Machine-learning estimates, not calculations

estimated HSE run on zinc blende SiGe, defect pair of nitrogen on the silicon site and nickel on the germanium site (NSi–NiGe), ordered alloy structure (remark: shallow levels aren't counted) finished: charge-state transition level (1+/0) referenced to the VBM = 0.18 eV
ML-HSE run on zinc blende GaAs (space group F-43m), defect pair of beryllium in an interstitial position and manganese in an interstitial position (Be_i–Mn_i) finished: binding energy of the complex for neutral defects (positive means attraction) = 0.68 eV
ML-estimated HSE run on 4H-SiC, defect pair of yttrium on the silicon site and a silicon monovacancy (YSi–VSi) (remark: shallow levels aren't counted) finished: charge-state transition level (2−/3−) referenced to the VBM = 2.65 eV
ML-estimated HSE run on monoclinic HfO2, defect pair of niobium on the hafnium site and titanium on the hafnium site (NbHf–TiHf) finished: binding energy of the complex for E_F at the CBM (positive means attraction) = -0.35 eV
ML-HSE run on theta-Al2O3 (space group C2/m), defect pair of barium on the aluminum site and zirconium on the aluminum site (BaAl–ZrAl) finished: binding energy of the complex for Ba_Al¹⁺ + Zr_Al¹⁺ -> (Ba_Al–Zr_Al)²⁺ (positive means attraction) = 0.02 eV
ML-predicted HSE run on ceria (CeO2) (space group Fm-3m), defect pair of fluorine on the oxygen site and sodium on the cerium site (FO–NaCe) finished: binding energy of the complex for F_O¹⁺ + Na_Ce⁰ -> (F_O–Na_Ce)¹⁺ (positive means attraction) = 0.5 eV
surrogate HSE run on C (space group Fd-3m), Cl on C's site next to Mg on C's site finished: binding energy of the complex for E_F at midgap (positive means attraction) = 5.42 eV
ML-predicted HSE run on MgO (space group Fm-3m), C on Mg's site next to Zn on Mg's site finished: binding energy of the complex for neutral defects (positive means attraction) = 0.77 eV
ML-HSE run on low quartz (SiO2), defect pair of an oxygen monovacancy and hydrogen in an interstitial position (V_O–H_i) finished: binding energy of the complex for V_O⁰ + H_i¹⁺ -> (V_O–H_i)¹⁺ (positive means attraction) = 0.99 eV
ML-estimated HSE run on hexagonal La2O3 (space group P-3m1), defect pair of titanium on the lanthanum site and an oxygen monovacancy (TiLa–VO) finished: binding energy of the complex for E_F at midgap (positive means attraction) = 0.43 eV
ML-HSE run on zircon-type HfSiO4, defect pair of niobium on the silicon site and nickel on the silicon site (NbSi–NiSi) finished: binding energy of the complex for neutral defects (positive means attraction) = 3.13 eV
ML-estimated HSE run on wurtzite GaN (space group P6_3mc), defect pair of chlorine on the nitrogen site and fluorine in an interstitial position (Cl_N–F_i) finished: binding energy of the complex for neutral defects (positive means attraction) = 3.61 eV